A fitted model's guesses for real and hypothetical materials.

SSi8B8C31O32 (Cm) by ML-DFT-r2SCAN -> formation energy -1.30 eV/atom
Rb9Ni3O2 (P-3m1) by ML-DFT-r2SCAN -> formation energy -0.35 eV/atom
CaPtAl4Ge2 (R-3m) by ML-DFT-r2SCAN -> formation energy -0.66 eV/atom
Na4ZrS4 (P4_2/nmc) by ML-r²SCAN+rVV10 -> formation energy -1.51 eV/atom
CdZr6N4 (Cmcm) by ML-DFT-r2SCAN -> formation energy -1.46 eV/atom
Ta4AuAlC2 (P-6m2) by ML-DFT-r2SCAN -> formation energy -0.52 eV/atom
MnFe2Tc2GeO9 (Imm2) by ML-r²SCAN+U+rVV10 -> formation energy -1.72 eV/atom
Y2LuSi2GePt2 (Cm) by ML-DFT-r2SCAN -> formation energy -1.16 eV/atom